According to ML-r²SCAN, Ga8Li7Ge2CoAs14 (space group #42) has a predicted band gap of 0.03 eV.
At the ML-r²SCAN level, GaNaTeO5 (space group #15) shows a hole mass of 3.5 m_e.
At the ML-r2SCAN with HSE06 band edges level, N on O's site in La2MgMnO6 (space group R-3) (in the growth that favours it most) (remark: further charges may be stable) shows a formation energy with Fermi level in mid gap of 3.39 eV.
According to ML-r2SCAN+rVV10, amorphous Ta39Se36Pb25 oxide (remark: a learned potential made the glass) has a Young's modulus of 47.9 GPa.
At the ML model of a dielectric-dependent hybrid+SOC level, the sodium antimonate/Pb0.5Sr0.5HfO3 heterojunction grown on BaTiO3(001) (remark: this method failed a lab check) shows a hole barrier from the first layer into the second of -1.43 eV.
At the ML-r2SCAN+rVV10 level, PtK2Br6 (space group #225) shows a mean electron effective mass of 0.46 m_e.
According to an ML model of a learned potential, amorphous As13Ga57Ge21Si9 has a density of 4.73 g/cm³.
According to ML-r2SCAN with HSE06 band edges, NbO on AlN(10-10) (remark: this method failed a lab check) has an electron barrier of 2.59 eV.
At the ML-r2SCAN with HSE06 band edges level, O vacancy in Ca3Ti2O7 (space group Imm2) (remark: further charges may be stable) shows a transition level above valence band (+1/0) of 3.85 eV.
According to ML-r2SCAN+rVV10 with HSE06 band edges, interstitial H in Mo2SeS3 (space group P3m1) (in the growth that favours it most) (remark: further charges may be stable) has a formation energy with Fermi level in mid gap of 1.68 eV.
According to ML-r2SCAN with hybrid band edges, the a-Y0.6Lu0.4O1.5–tungsten diselenide monolayer interface (remark: a learned potential made the glass; this method failed a lab check) has an electron barrier of 2.68 eV.
According to ML-r2SCAN+rVV10 with HSE06 band edges, the cubic antiperovskite K3OI(110)/cubic silicon(110) interface has a valence offset (film less substrate) of -0.09 eV.
According to ML-r2SCAN+rVV10, Pt(111) on IrSi(010) (MnP structure) (remark: this method failed a lab check) has a work of separation of 4.17 J/m².
According to ML-r2SCAN+rVV10 with HSE06 band edges, monolayer PdSe2 on ZrSiS (remark: this method failed a lab check) has an electron barrier of 1.10 eV.
At the ML-r²SCAN level, amorphous Ta50Mg22Zn19Ge9 oxide (remark: a learned potential made the glass) shows a static dielectric constant of 15.5.
At the ML-r2SCAN+rVV10 level, Rb6Si3Sb6Te20Se3 (space group #84) (remark: without LO-TO splitting) shows a highest zone-center phonon frequency of 392 cm-1.
At the ML-r²SCAN level, Tl3Rh on amorphous Al2O3 (remark: a learned potential made the glass; this method failed a lab check) shows an effective work function of 3.80 eV.
At the ML-r²SCAN level, RhLa2O2 (space group #139) shows a formation energy of -2.68 eV/atom.
According to ML-r²SCAN, the (001) surface of RhPtZn6 (space group Pmm2) has a surface energy of 1.17 J/m2.
At the ML-r²SCAN level, La2AgAu (space group P21/m) shows a predicted band gap of 0.00 eV.
According to ML-HSE, KBa3PbBi (space group P-1) has a predicted band gap of 0.39 eV.
According to ML-r²SCAN, a (0 3 1)-oriented surface of ZnLi3 (space group #71) has a work function of 2.97 eV.
At the ML-r2SCAN+rVV10 level, the (10-1) surface of Sr16Ga7GePd8 (space group P1) shows a work function of 2.57 eV.
According to ML-r²SCAN, a (0 0 1)-oriented surface of TeSiB4 (space group #65) has a surface energy of 0.81 J/m2.